- Co₂Pt₉Re (No. 10): ML-DFT-HSE06 predicted electronic band gap 0.00 eV
- Hg₃S₂Cl₂ (100) [I2₁3] on ZnTe (100) [F4̄3m]: ML-r2SCAN+rVV10 with HSE06 band edges valence band offset E_v(film) − E_v(substrate) -1.97 eV
- VMnRuIr (No. 216): ML-DFT-r2SCAN shear modulus μ 119 GPa
- amorphous La0.8Ti0.2O1.6 on Si: ML-r2SCAN with hybrid band edges (remark: a learned potential made the glass; this method failed a lab check) electron tunneling barrier 1.84 eV
- YPd₃ (111) [Pm3̄m] deposited on TiN (100) [Fm3̄m]: ML-r2SCAN+rVV10 (remark: this method failed a lab check) work of interfacial separation 1.95 J/m^2
- AgCo₃O₆ (No. 63), (111) slab: ML-DFT-r2SCAN workfunction 5.78 eV
- In3Hf2N5 (I4/mmm): ML-DFT-r2SCAN formation enthalpy -0.68 eV/atom
- glassy Ge₀.₅₅Se₀.₃₅Sb₀.₁: ML-r2SCAN+rVV10 (remark: a learned potential made the glass) material density 5.05 g/cm^3